# A fitted model's guesses

[ML-r²SCAN] AuFeB (space group Pnma): estimated electronic band gap = 0.00 eV
[ML-r²SCAN+rVV10] monoclinic LiSr2AcBe2S6 (space group C2/m), (001) facet: E_vac − E_VBM = 4.92 eV
[ML-r²SCAN] orthorhombic Sr3Sc11Nb8Fe30Ge14 (space group Immm): estimated electronic band gap = 0.00 eV
[ML-LDA] hexagonal HfMoN (space group P-6m2): incompressibility = 288 GPa
[ML-r²SCAN+rVV10 with HSE06 band edges] AgInTe2(001)/Si(100) heterointerface: valence band offset (AgInTe2 relative to Si) = 0.19 eV
[ML-r²SCAN] BaCoZnGa2 (space group P4/mmm), (100) surface: specific surface energy = 0.97 J/m²
[ML-r²SCAN] tetragonal ZrRh4Ba6 (space group I-42m): enthalpy of formation = -0.26 eV atom⁻¹
[ML-r²SCAN+rVV10] orthorhombic Cs2BeO2 (space group Ibam): m_h* = 2.85 mₑ